C30H35N3O4 (#1)
functional: ML-r2SCAN+rVV10
effective mass (holes): 14.1 mₑ

Cd2Cl6CrI16Mn7 (#166)
functional: ML-r2SCAN+U+rVV10
effective mass (holes): 1.63 mₑ

Br4CaFr2 (#55)
functional: ML-r2SCAN+rVV10
effective mass (holes): 3.18 mₑ

SrCu2Br8 (I422)
functional: ML-DFT-r2SCAN
effective mass (holes): 2.60 mₑ

Sr5SnSb2 (Pnma)
functional: ML-r2SCAN+rVV10
effective mass (holes): 0.82 mₑ

RbPbI3 (Pnma)
functional: ML-r2SCAN+rVV10
effective mass (holes): 1.22 mₑ

H10HgS12Se2 (#14)
functional: ML-r2SCAN+rVV10
effective mass (holes): 4.1 mₑ

Ga4Ge4Se7S7 (Cmc21)
functional: ML-r2SCAN+rVV10
effective mass (holes): 1.79 mₑ